# A fitted model's guesses for materials that may not exist

At the ML-r²SCAN level, Au3 Sb2 in P-3m1, no. 164 shows a plasmonic quality −ε1/ε2 at 633 nm of 0.91.
According to ML-r²SCAN, Au6 Ga1 Y1 in P-62m, no. 189 has an interband ε2 (1 eV) of 49.1.
According to ML-HSEsol, Al1 As1 H3 P3 Sc2 in Cmc21, no. 36 has a density of 3.03 g/cm³.
According to ML-r²SCAN, Cu1 Pd2 Rh4 in P4/mmm, no. 123 has an elastic constant (C33) of 296 GPa.
At the ML-r2SCAN+rVV10 level, orthorhombic WP2(010)/trigonal Ti2O(01-11) shows a contact potential of 1.44 eV.
According to ML-r2SCAN+rVV10, Cd1 H2 O4 Pt1 in Pc, no. 7 has an estimated gap slope with log volume of -1.62 eV.
At the ML-r2SCAN+rVV10 level, Ac3 Cs4 La1 Se8 in R-3, no. 148 shows an electron mass (in the ab plane) of 0.69 m_e.
At the ML-r²SCAN level, the (001) facet of Bi1 Ge2 Ni1 in Cmcm, no. 63 shows a tensile surface stress averaged over directions of 1.00 N/m.